Estimated by a model fitted to DFT

P6/mmm FeSn(20-21) on P63mc ZnO(10-10) | ML-r2SCAN+rVV10 (remark: this method failed a lab check: work of separation) | work of separation: 1.1 J/m²
MnF2(100) grown on LaYO3(100) | ML-r2SCAN+rVV10 | work of separation: 1.5 J/m²
Li(110) on WO3(010) (monoclinic tungsten trioxide structure) | ML-r2SCAN+rVV10 (remark: this method failed a lab check: a work of adhesion's change between two substrates) | work of separation: 2.7 J/m²
V(100) grown on AlB2-type YSi2(11-20) | ML-r2SCAN+rVV10 | work of separation: 3 J/m²